Estimated by a model fitted to DFT

## cubic Ir(100) on tetragonal AgTaF6(001)
ML-r2SCAN+rVV10 results
remark: this method failed a lab check: work of separation
work per unit area to separate the interface into two free surfaces: 1.1 J m⁻²

## cubic Nb3Sn(110) on orthorhombic HfSi(110)
ML-r2SCAN+rVV10 results
work per unit area to separate the interface into two free surfaces: 4.5 J m⁻²

## zinc-blende BeTe(110) on triclinic Te3SeO8(001)
ML-r2SCAN+rVV10 results
work per unit area to separate the interface into two free surfaces: 0.3 J m⁻²

## hexagonal Zr(10-10) on C15 MgCu2(100)
ML-r2SCAN+rVV10 results
work per unit area to separate the interface into two free surfaces: 3.4 J m⁻²